Task: estimate the ML-r²SCAN+rVV10 result for RhP₃Se₆ (space group P2₁/m).
Answer: E_form -0.16 eV atom⁻¹

Task: estimate the ML-r2SCAN result for Ni₂Ir₉Zn (space group P4/mmm).
Answer: bulk modulus B 312 GPa

Q: What does ML-RPBE give for the (041) facet of Ca₄InN (space group Cmcm)?
A: The adsorption energy of CO calculated with the RPBE functional is -1.16 eV.

Task: estimate the ML-r²SCAN+rVV10 result for the Sc(0001)/ZrN(001) interface (remark: this method failed a lab check).
Answer: interfacial work of separation 2.73 J/m^2

Q: What does ML-r2SCAN give for Li6Mn2ON2S (space group Pc)?
A: The static relative permittivity is 12.5.

Task: estimate the ML-r²SCAN+U result for GdGeO3 (space group Pnma).
Answer: hole effective mass mh* 1.52 m0

Q: What does ML-r²SCAN+rVV10 give for Bi₂TiO₅ (space group P2)?
A: The predicted band-gap energy is 2.80 eV.

Task: estimate the ML-r²SCAN+rVV10 with HSE06 band edges result for R-3m YOF(0001) on F-43m GaAs(111)B.
Answer: valence band offset (YOF relative to GaAs) -3.22 eV

Task: estimate the ML-r2SCAN result for Sc6ZnGaIr8 (space group R-3m).
Answer: predicted band-gap energy 0.00 eV

Q: What does ML-r2SCAN give for a neutral Se-site vacancy in KTaSe₃ (space group Pnma) (Se-rich growth conditions)?
A: The formation energy is 1.83 eV.

Task: estimate the ML-r2SCAN result for I₂RhH₆ (space group Cm).
Answer: shear modulus μ 4.80 GPa

Q: What does ML-r²SCAN+rVV10 give for P42/mnm RuO2(100) on Immm Rb2PtS2(001) (remark: this method failed a lab check)?
A: The interfacial work of separation is 0.69 J/m^2.

Task: estimate the ML-r²SCAN with HSE06 band edges result for a Mn-site vacancy in Ca₃Mn₃Si₃Te₄S₈ (space group P4₂/mnm) (in the growth regime where the defect forms most readily) (remark: further charges may be stable).
Answer: midgap formation energy 0.56 eV

Q: What does an ML model of a dielectric-dependent hybrid + SOC give for KNbO3/PbZr0.25Ti0.75O3 on Ba0.5Sr0.5Zr0.75Hf0.25O3(001) (remark: this method failed a lab check)?
A: The valence band offset (KNbO₃ relative to PbZr₀.₂₅Ti₀.₇₅O₃) is -0.45 eV.

Task: estimate the ML-r²SCAN on a learned potential's paths result for Rh interstitial migration in MnRh₄Al₃ (space group I4/mmm) (path: the easiest).
Answer: diffusion barrier 0.33 eV

Q: What does ML-r2SCAN give for a-Ba33.1Y9B5.2O49.6N3.2 (remark: a learned potential made the glass)?
A: The static dielectric constant is 17.1.